About these data: all values are estimated by a machine-learned model of the named method and are neither calculated nor measured. Some random noise has been added.

According to ML-estimated HSE06 hybrid DFT, the pair binding energy (neutral defects, energy cost of separating the pair) for the Si–vacancy complex (Si_Zn–V_O) in wurtzite zinc(II) oxide equals -0.2 eV.
The short answer is that the ML-estimated r2SCAN meta-GGA segregation energy (best interface site versus semiconductor bulk, negative values favour pile-up) for an interstitial hydrogen atom where Zr5Si3 meets Ge(110) (remark: an idealized interface) is about -1.7 eV.
Method: ML-estimated HSE06 hybrid DFT; property: binding energy of the complex (neutral pair from neutral constituents, isolated defects minus complex); structure: a Hf–vacancy defect pair (Hf_Ga–V_Ga) in IGZO (InGaZnO₄) (P2/m, chemically ordered alloy); value: 2.9 eV.
In the case of Ni(111) deposited over zirconium at a coverage of 1/3 ML on HfSiO4(100) (zircon structure) (remark: this method failed a lab check: a work of adhesion's change between two substrates), the separation energy per unit area (after relaxation, impurity kept on the side that minimizes the energy) from ML-estimated r2SCAN+rVV10 is about 1.8 J/m2.
For an extra fluorine atom between lattice sites at the buried interface of Gd5Si3-covered Si(111) (remark: an idealized interface), ML-estimated r2SCAN meta-GGA gives the interfacial segregation energy (energy at the preferred interface site, taking the semiconductor interior as zero) as -3.9 eV.
